Every entry in this file is a machine-learned estimate of what the listed functional would return, not a calculated or measured result. Some random noise has been added.

For the interface segregation energy for the Cu_i defect at the interface between Tl and Si(001) (remark: an idealized interface), the estimated r2SCAN value is -1.2 eV.
This section concerns an interface holding sulfur impurities at 3.2e14 cm⁻² between Ru(0001) and Si-terminated X1 oxyorthosilicate-type La₂SiO₅(010) (remark: not checked against measurements), whose work of adhesion (energy per area to part the interface into relaxed surfaces, leaving the impurity where the energy is lower) in estimated r2SCAN is 0.06 J/m².
In the estimated HSE06 description of a defect pair of interstitial silver and interstitial gold in aluminium nitride (AlN), the pair binding energy for neutral pair from neutral constituents (positive = bound) is 3.5 eV.
Modelling one ruthenium atom in an interstitial position held at a complex of one vacancy and four Ga on adjoining lattice sites in diamond-cubic Ge with estimated HSE06, one finds that the capture energy (drop in energy on adding one neutral interstitial to the neutral cluster) is about 2.6 eV.
The complex binding energy (> 0 is attractive) for neutral defects obtained with estimated HSE06 for a C_Ge-S_Si pair in zinc-blende SiGe (F4̄3m, #216, ordered alloy structure) is about 1.27 eV.
With the estimated HSE06 functional, the interstitial trapping energy (energy before capture minus energy after, neutral charge states throughout) for a single zirconium interstitial trapped by the P2V complex in diamond cubic Si (Fd-3m) works out to 2.68 eV.
For a system consisting of Rh₂Sb (relaxed from COD 7222905) on Si(110) with an interstitial niobium atom at the interface (remark: an idealized interface), the estimated r2SCAN segregation energy per atom (most stable interface position minus a position inside the semiconductor) is -2.3 eV.
The estimated HSE06 prediction for the binding energy (positive if they attract) (between neutral defects) of a defect pair of Si-site B and Zr-site Bi (B_Si–Bi_Zr) in zircon-type ZrSiO4 is 4.3 eV.
The predicted binding energy (positive if they attract) (between neutral defects) for Cu on Ce's site next to interstitial Fe in ceria (CeO2) (Fm-3m), using estimated HSE06, is 4.5 eV.
The estimated r2SCAN prediction for the segregation energy (final minus initial energy as the dopant leaves the semiconductor interior for the best interface site) of the Fe_i defect at the interface of SiGe(110) with an overlayer of ScGa (remark: an idealized interface) is -2.4 eV.
Our estimated r2SCAN estimate of the segregation energy (final minus initial energy as the dopant leaves the semiconductor interior for the best interface site) for the vanadium interstitial at the Ca (fcc)/Si(110) interface (remark: an idealized interface) is about -2.1 eV.
As for Ta(110) on Fe2P-type Pd₂Si(101̄1) with nitrogen at an areal density of 2.3 nm^-2 trapped beneath the film (remark: this method has passed no lab check, and failed one on pairs that react), the relaxed work of adhesion with estimated r2SCAN+rVV10 comes out at about 3.0 J/m².
